Estimates for ideal, clean interfaces

Compound, Functional, Remark, W_sep [J m-2]
tetragonal Ta5Si3(211)/C15 MgCu2(100) stack, surrogate r²SCAN+rVV10, -, 3.26
orthorhombic YGe(001)/cubic SiGe(110) stack, surrogate r²SCAN+rVV10, this method failed a lab check: work of separation, 1.71